Properties predicted by machine learning (not calculations)

1. C49-TiSi2 on H-terminated diamond(111): ML-r2SCAN with HSE06 band edges (remark: this method failed a lab check) electron barrier 4.75 eV
2. Rh with Zr in solid solution (900 K): ML-r²SCAN free energy of segregation to grain boundaries -0.52 eV
3. Hf0.82Nb0.18O1.202N0.592 glass: ML-r2SCAN+rVV10 (remark: a learned potential made the glass) formation energy -2.90 eV/atom
4. Y2In4Rh8S17 (I4/mmm): ML-r²SCAN predicted band gap 0.00 eV
5. CsAcCdTe3 (Cmcm): ML-r2SCAN+rVV10 electron effective mass 0.37 m_e
6. interface of Ge0.9375Sn0.0625 with Si on Si0.0625Ge0.9375(001): ML-HSE06 + spin-orbit coupling (remark: this method failed a lab check) electron barrier from the first layer into the second -0.73 eV
7. Mn4Ge3Au2O15 (P213, No. 198): ML-r²SCAN predicted band gap 0.91 eV
8. C19H20O (Cmc21, No. 36): ML-r2SCAN+rVV10 predicted band gap 3.33 eV
9. Ti3Mg on an amorphous HfSiO4 substrate: ML-r²SCAN (remark: a learned potential made the glass; this method failed a lab check) effective work function 3.74 eV
10. Fe3Ge8Ru21 (Immm): ML-r²SCAN mean linear thermal expansion at 300 K 8.5 ppm/K
11. Li4Zn2GaPaS8 (P-42m), (111) surface: ML-r²SCAN surface energy 0.53 J/m2
12. CaAu5 on AlGaN2(10-10): ML-r²SCAN interface energy 0.79 J/m²
13. amorphous Ga60In40 oxide: ML-r²SCAN (remark: a learned potential made the glass) static dielectric constant 13.4
14. bcc Cr, Ca at infinite dilution: ML-r²SCAN heat of solution from its element 3.74 eV
15. W57N43 glass (density 2.505 g/cm³): ML-r²SCAN (remark: a learned potential made the glass) static dielectric constant 17.0
16. Fe in Al at 500 K: ML-r²SCAN free energy of segregation to grain boundaries -0.36 eV